All values below are estimates from a machine-learned model of what the named method would give, not calculations or measurements. Some random noise has been added.

For Cr(110) on TiB(210) (FeB structure) with 3.8 S atoms per square nanometre between them (remark: this method has passed no lab check, and failed one on pairs that react), the relaxed interfacial work of separation at the ML-r2SCAN+rVV10 level of theory is 2.99 J/m².
Method: ML-r2SCAN; property: relaxed separation energy per unit area; structure: a layer of Pt3Sn(111) on a substrate of O-ended PdCoO2(0001) (delafossite structure) with 3.4e14 O atoms per square centimetre sandwiched between them (remark: not checked against measurements); value: 1.4 J/m2.
For the Pd(001)/PtCoO2(11-20) (delafossite structure) junction incorporating H at a dose of 2.3e14 cm^-2 (remark: this method has passed no lab check, and failed one on pairs that react), ML-r2SCAN+rVV10 gives the separation energy per unit area (after relaxation, impurity kept on the side that minimizes the energy) as about 2.37 J/m².
Q: What is the ML-r2SCAN+rVV10 separation energy per unit area (after relaxation, impurity kept on the side that minimizes the energy) for the Cr(110)/Ta-ended tungsten carbide-type TaN(0001) interface with 1.1e15 Mn atoms per square centimetre (remark: this method has passed no lab check, and failed one on pairs that react)? A: 4.3 J/m².
For Al3Sc(111) on Ta2C(01-11) (anti-CdI2 structure) with O at an areal density of 9.8 nm^-2 between them (remark: not checked against measurements), ML-r2SCAN gives the separation energy per unit area (after relaxation, impurity kept on the side that minimizes the energy) as about 1.48 J/m².
The entry for an interface holding Cl at 6.5 atoms per nm² between Bi(0001) and Ta-ended 211 MAX-type Ta2AlC(0001) (remark: this method has passed no lab check, and failed one on pairs that react) records the ML-r2SCAN+rVV10 work of adhesion (energy per area to part the interface into relaxed surfaces, leaving the impurity where the energy is lower) as 0.4 J/m2.
ML-r2SCAN+rVV10 puts the relaxed work of adhesion for an overlayer of Mo(110) on ZrN(110) (rock salt structure) with O at 3.4 atoms per nm² at the buried interface (remark: this method has passed no lab check, and failed one on pairs that react) at 2.2 J/m².
